Values estimated by a neural network for real and hypothetical materials:

We ran ML-r2SCAN with HSE06 band edges on V3Sn on β-Ga2O3(100) (remark: this method failed a lab check) and found that its barrier height Φ_Bn is 0.39 eV.

When LaPt5 on Si(110), with segregated W is calculated with ML-r2SCAN with HSE06 band edges (remark: this method failed a lab check), the barrier height Φ_Bn is 0.66 eV.

We ran ML-r2SCAN with HSE06 band edges on ZnO(10-10) with an Y overlayer (remark: this method failed a lab check) and found that its barrier height Φ_Bn is -0.12 eV.

We ran ML-r2SCAN with HSE06 band edges on AlGaN2(0001) with a CoSi2 overlayer (remark: this method failed a lab check) and found that its barrier height Φ_Bn is 1.44 eV.

When AlN(0001) with a V3Sn overlayer is calculated with ML-r2SCAN with HSE06 band edges (remark: this method failed a lab check), the barrier height Φ_Bn is 2.17 eV.

When AlGaN2(10-10) with a CuAl2 overlayer is calculated with ML-r2SCAN with HSE06 band edges (remark: this method failed a lab check), the barrier height Φ_Bn is 1.64 eV.

We ran ML-r2SCAN with HSE06 band edges on Zr2Ni on H-terminated diamond(111) (remark: this method failed a lab check) and found that its barrier height Φ_Bn is 4.10 eV.

When N-terminated diamond(001) with a Hf5Sn3 overlayer is calculated with ML-r2SCAN with HSE06 band edges (remark: this method failed a lab check), the barrier height Φ_Bn is 3.39 eV.

When c-BN(001) with a Sc3Si5 overlayer is calculated with ML-r2SCAN with HSE06 band edges (remark: this method failed a lab check), the barrier height Φ_Bn is 3.20 eV.

We ran ML-r2SCAN with HSE06 band edges on Ge(001) with a TiSb overlayer (remark: this method failed a lab check) and found that its barrier height Φ_Bn is 0.47 eV.

When ZnTe(001) with a Ta2AlC overlayer is calculated with ML-r2SCAN with HSE06 band edges (remark: this method failed a lab check), the barrier height Φ_Bn is 1.10 eV.

We ran ML-r2SCAN with HSE06 band edges on ZnO(10-10) with a V2C overlayer (remark: this method failed a lab check) and found that its barrier height Φ_Bn is -0.11 eV.

We ran ML-r2SCAN with HSE06 band edges on Si(001) with a Pt5Ga3 overlayer (remark: this method failed a lab check) and found that its barrier height Φ_Bn is 0.69 eV.

We ran ML-r2SCAN with HSE06 band edges on CdSe(000-1) with a NbPd3 overlayer (remark: this method failed a lab check) and found that its barrier height Φ_Bn is 0.25 eV.

We ran ML-r2SCAN with HSE06 band edges on InP(001) with a La2Ni3 overlayer (remark: this method failed a lab check) and found that its barrier height Φ_Bn is 0.02 eV.

We ran ML-r2SCAN with HSE06 band edges on AlGaN2(10-10) with a VB overlayer (remark: this method failed a lab check) and found that its barrier height Φ_Bn is 1.68 eV.

We ran ML-r2SCAN with HSE06 band edges on O-terminated diamond(001) with a VNi3 overlayer (remark: this method failed a lab check) and found that its barrier height Φ_Bn is 3.13 eV.

When ZnTe(001) with a TiNi overlayer is calculated with ML-r2SCAN with HSE06 band edges (remark: this method failed a lab check), the barrier height Φ_Bn is 1.16 eV.

We ran ML-r2SCAN with HSE06 band edges on SiGe(001) with an Ir2P overlayer (remark: this method failed a lab check) and found that its barrier height Φ_Bn is 0.69 eV.

When ZnO(10-10) with an Au3In overlayer is calculated with ML-r2SCAN with HSE06 band edges (remark: this method failed a lab check), the barrier height Φ_Bn is 0.03 eV.

We ran ML-r2SCAN with HSE06 band edges on 3C-SiC(001) with a PdTe2 overlayer (remark: this method failed a lab check) and found that its barrier height Φ_Bn is 0.33 eV.

We ran ML-r2SCAN with HSE06 band edges on AlN(000-1) with a LaCu2 overlayer (remark: this method failed a lab check) and found that its barrier height Φ_Bn is 2.81 eV.

When Ge(110) with a Ti3Rh5 overlayer is calculated with ML-r2SCAN with HSE06 band edges (remark: this method failed a lab check), the barrier height Φ_Bn is 0.56 eV.

When 3C-SiC(110) with a LaGe overlayer is calculated with ML-r2SCAN with HSE06 band edges (remark: this method failed a lab check), the barrier height Φ_Bn is 0.62 eV.

We ran ML-r2SCAN with HSE06 band edges on YC2 on Si(001), with segregated Te (remark: this method failed a lab check) and found that its barrier height Φ_Bn is 0.28 eV.

When GaN(0001) with a RhAs overlayer is calculated with ML-r2SCAN with HSE06 band edges (remark: this method failed a lab check), the barrier height Φ_Bn is 0.92 eV.

When AlN(10-10) with a Hf2Ga3 overlayer is calculated with ML-r2SCAN with HSE06 band edges (remark: this method failed a lab check), the barrier height Φ_Bn is 2.50 eV.

We ran ML-r2SCAN with HSE06 band edges on Mg2Au on GaN(10-10) (remark: this method failed a lab check) and found that its barrier height Φ_Bn is 1.24 eV.

When AlN(0001) with a MoRh3 overlayer is calculated with ML-r2SCAN with HSE06 band edges (remark: this method failed a lab check), the barrier height Φ_Bn is 3.29 eV.

We ran ML-r2SCAN with HSE06 band edges on Cd2SeTe(001) with a TaAl3 overlayer (remark: this method failed a lab check) and found that its barrier height Φ_Bn is -0.14 eV.

We ran ML-r2SCAN with HSE06 band edges on 4H-SiC(000-1) with an Er3Si5 overlayer (remark: this method failed a lab check; 4f levels left out) and found that its barrier height Φ_Bn is 2.02 eV.

When Si(110) with an Er5Si3 overlayer is calculated with ML-r2SCAN with HSE06 band edges (remark: this method failed a lab check; 4f levels left out), the barrier height Φ_Bn is 0.36 eV.